1. LiV3Cu3 (No. 65): ML-r²SCAN resistivity at 300 K 31.0 μΩ cm
2. LiSi3 (I4/mmm): ML-r²SCAN resistivity at 300 K 15.3 μΩ cm
3. CaGaGe (No. 194): ML-PBEsol resistivity at 300 K 84 μΩ cm
4. YLiGe (No. 139): ML-r²SCAN resistivity at 300 K 52 μΩ cm
5. Ni2Be3Sr (No. 166): ML-PBEsol resistivity at 300 K 19.1 μΩ cm
6. CsAgIn4 (No. 129): ML-r²SCAN resistivity at 300 K 34.3 μΩ cm
7. GdYGaHf3N3 (No. 12): ML-r²SCAN resistivity at 300 K 41.6 μΩ cm
8. MnFe4Co2Mo3Pd8 (P4/mmm): ML-r²SCAN resistivity at 300 K 20.1 μΩ cm
9. La2Dy3Zn2Hg3S20 (Fm-3m): ML-r²SCAN resistivity at 300 K 119 μΩ cm
10. ordered YIn0.2Al0.8 (No. 123): ML-r²SCAN resistivity at 300 K 28.7 μΩ cm
11. La4Y3Cu4Ge6Rh3 (No. 119): ML-r²SCAN resistivity at 300 K 98 μΩ cm
12. GaSi (No. 63): ML-PBEsol + spin-orbit coupling resistivity at 300 K 13.0 μΩ cm
13. MgCuC (P4/nmm): ML-r²SCAN resistivity at 300 K 8.1 μΩ cm
14. TbRh3Sn2 (No. 99): ML-r²SCAN resistivity at 300 K 21.5 μΩ cm
15. DyCuZnSi2 (I-4m2): ML-r²SCAN resistivity at 300 K 20.8 μΩ cm
16. Ge2Se (No. 194): ML-r²SCAN resistivity at 300 K 64 μΩ cm
17. HfTa (Fm-3m): ML-r²SCAN resistivity at 300 K 34.0 μΩ cm
18. MgRh3Ir2 (No. 12): ML-r²SCAN resistivity at 300 K 20.5 μΩ cm
19. Ba2CuGe2 (C2/m): ML-r²SCAN resistivity at 300 K 106 μΩ cm
20. Ir4Mg2AuAl (No. 160): ML-r²SCAN resistivity at 300 K 9.8 μΩ cm
21. LaAu (No. 221): ML-r²SCAN resistivity at 300 K 37.7 μΩ cm
22. VNi2Ir2 (No. 12): ML-r²SCAN resistivity at 300 K 25.6 μΩ cm
23. Nb7Cu6Ge2B3 (No. 2): ML-PBEsol resistivity at 300 K 49 μΩ cm
24. Sc4Cr2As3P3 (No. 2): ML-PBEsol resistivity at 300 K 79 μΩ cm